compound & space group & functional & electron effective mass m* [m_0] \\
\hline
Ba$_3$Ca$_2$HgMo$_2$O$_{12}$ & #115 & ML-r²SCAN & 0.99 \\
Br$_{10}$NbP & #2 & ML-r2SCAN+rVV10 & 2.41 \\
SrTaO2N & Ama2 & ML-r²SCAN & 0.46 \\
B$_8$Bi$_2$LaO$_{24}$Sc$_4$Y & #148 & ML-r²SCAN & 4.1 \\
O$_6$OsPdSr$_3$ & #4 & ML-r²SCAN & 8.5 \\
Br$_2$H$_8$O$_2$P$_{16}$ & #9 & ML-r2SCAN+rVV10 & 2.34 \\
AsBrS & #11 & ML-r2SCAN+rVV10 & 0.47 \\
C$_{16}$H$_{14}$N$_8$S$_2$ & #14 & ML-r2SCAN+rVV10 & 5.1 \\